Output of a DFT surrogate for known or invented materials.

[ML-r2SCAN with HSE06 band edges] BeSiTe2 [I-42d], Ge on Si's site (remark: further charges may be stable): (0/−1) thermodynamic transition level above the valence band edge = 1.01 eV
[ML-r2SCAN] non-crystalline 81GeO2–13.1Ta2O5–6Sc2O3 (mol%) (remark: a learned potential made the glass): E_form = -2.43 eV per atom
[ML-r2SCAN+rVV10] C22H18Cl4O4 [C2/m]: hole eff. mass = 6.3 mₑ
[ML-r2SCAN+rVV10] Co(0001)–MoN-terminated MoN(11−20) interface (remark: this method failed a lab check): work of separation (WoS) = 3.61 J/m^2
[ML-r2SCAN] Si27As4 [I-43m]: bulk elastic modulus = 87 GPa
[ML-HSE06] AgGaTe2 [I-42d], Mg on Ga's site (remark: further charges may be stable): (0/−1) thermodynamic transition level above the valence band edge = 0.03 eV
[ML-PBEsol + SOC] W6Nb2Y [Pm]: room-temperature resistivity = 22.6 uOhm cm
[ML-r2SCAN] a-HfO2 with a crystalline Tc3HfC4 overlayer, with 2 interfacial O atoms per nm² (remark: a learned potential made the glass): unrelaxed W_sep = 3.14 J/m^2
[ML-HSE06] PtFeSr3O6 (10-10) [P-3m1], from the bulk band edges: ionization energy = 3.62 eV
[ML-r2SCAN+rVV10 with HSE06 band edges] Pd(001)–Nb2O5(111) interface: E_c − E_F at the interface = 0.92 eV
[ML-r2SCAN+rVV10] single-layer ZrSe3 in contact with Ag(111): unrelaxed work of adhesion = 1.15 J/m^2
[ML-r2SCAN] a-Al2O3 with a crystalline Mo3Mg overlayer, with 7 interfacial O atoms per nm² (remark: a learned potential made the glass): unrelaxed W_sep = 2.31 J/m^2
[ML-r2SCAN+rVV10, quasi-harmonic to first order] CoMn5S8 [P4/mmm]: mean linear thermal expansion coefficient at 300 K from r2SCAN = 10.6 10⁻⁶/K
[ML-r2SCAN] a-HfO2 with a Nb3Be overlayer (remark: a learned potential made the glass; this method failed a lab check): effective gate work function φ_m,eff = 3.75 eV
[ML-r2SCAN+rVV10] amorphous Al61Y23Ca16 oxynitride with 17% N (remark: a learned potential made the glass): E_form = -3.03 eV per atom
[ML-r2SCAN+rVV10] Al6Zn2Ni4Th [Immm]: predicted band gap = 0.00 eV